monolayer SnSe2 on In(101) / ML-r²SCAN+rVV10 / ideal work of separation (unrelaxed) 0.88 J m-2
1L WSSe (S side down)/Sb(0001) interface / ML-r²SCAN+rVV10 / ideal work of separation (unrelaxed) 0.25 J m-2
1L SnS/NbSe2 interface / ML-r²SCAN+rVV10 / ideal work of separation (unrelaxed) 0.40 J m-2
monolayer h-BN on Co(10-10) / ML-r²SCAN+rVV10 / ideal work of separation (unrelaxed) 0.53 J m-2